Estimates from a network trained on simulations for materials that may not exist

1. Ti3PtAl3Ge2 in P-62m, #189: ML-r²SCAN crystal binding energy relative to isolated atoms 4.91 eV/atom
2. Be12Ni8Mo5Pt6 in C2/m, #12: ML-r²SCAN crystal binding energy relative to isolated atoms 5.02 eV/atom
3. In5YAu4 in P4/mmm, #123: ML-r²SCAN crystal binding energy relative to isolated atoms 3.31 eV/atom
4. La12Si3As5F2 in P2/m, #10: ML-r2SCAN+rVV10 crystal binding energy relative to isolated atoms 5.41 eV/atom
5. InGaCu4SiPt in I4mm: ML-r²SCAN crystal binding energy relative to isolated atoms 4.03 eV/atom
6. CrPd2Te4 in C2/m, #12: ML-r²SCAN crystal binding energy relative to isolated atoms 3.30 eV/atom
7. P2O2Cl6 in P2_1/c, #14: ML-r2SCAN+rVV10 crystal binding energy relative to isolated atoms 3.34 eV/atom
8. VAl4 in Immm, #71: ML-r²SCAN crystal binding energy relative to isolated atoms 3.99 eV/atom
9. K2Mg2Al(PO4)3 in Iba2: ML-r²SCAN crystal binding energy relative to isolated atoms 5.41 eV/atom
10. Cs3KIn4Si2Te12 in P-1, #2: ML-r2SCAN+rVV10 crystal binding energy relative to isolated atoms 3.10 eV/atom
11. SrGd11Zn in P-43m: ML-r²SCAN crystal binding energy relative to isolated atoms 3.60 eV/atom
12. Sn15Os5C19 in P2/m, #10: ML-r2SCAN+rVV10 crystal binding energy relative to isolated atoms 5.94 eV/atom
13. BaAu3Al2 in P6/mmm, #191: ML-r²SCAN crystal binding energy relative to isolated atoms 3.84 eV/atom
14. FNiZn3 in C2/m: ML-r²SCAN crystal binding energy relative to isolated atoms 2.71 eV/atom
15. CuIn2RhAu in P-42m: ML-r²SCAN crystal binding energy relative to isolated atoms 3.72 eV/atom
16. Y2Mg3Ag in R-3m, #166: ML-r²SCAN crystal binding energy relative to isolated atoms 2.88 eV/atom
17. Mg2Cu3Al in Cmmm, #65: ML-r²SCAN crystal binding energy relative to isolated atoms 3.25 eV/atom
18. Si16H14Ta10 in P-1, #2: ML-r2SCAN+rVV10 crystal binding energy relative to isolated atoms 5.03 eV/atom
19. Rb2Na2OsO4 in C2/m, #12: ML-r²SCAN crystal binding energy relative to isolated atoms 4.00 eV/atom
20. V2Rh3Pt3 in Pm, #6: ML-r²SCAN crystal binding energy relative to isolated atoms 5.85 eV/atom
21. Bi2Si4O11 in Cm, #8: ML-r2SCAN+rVV10 crystal binding energy relative to isolated atoms 5.80 eV/atom
22. ZnHf8Ti9O18 in P-31m, #162: ML-r²SCAN crystal binding energy relative to isolated atoms 6.83 eV/atom
23. NdGa3Se6 in Cm, #8: ML-r²SCAN crystal binding energy relative to isolated atoms 3.83 eV/atom
24. Ba2Hf3 in Pnna: ML-r²SCAN crystal binding energy relative to isolated atoms 4.38 eV/atom